At the ML model of a dielectric-dependent hybrid+SOC level, the β-Al1.5In0.25Ga0.25O3/β-AlIn0.25Ga0.75O3 heterojunction on a (010) β-In0.25Ga1.75O3 substrate (remark: this method failed a lab check) shows an Ec(β-AlIn0.25Ga0.75O3) - Ec(β-Al1.5In0.25Ga0.25O3) of -0.34 eV.

At the ML model of a dielectric-dependent hybrid+SOC level, the β-(Al0.625Ga0.375)2O3/β-Al1.25In0.25Ga0.5O3 heterojunction on a (−201) β-Al1.25In0.5Ga0.25O3 substrate (remark: this method failed a lab check) shows an Ec(β-Al1.25In0.25Ga0.5O3) - Ec(β-Al1.25Ga0.75O3) of -0.22 eV.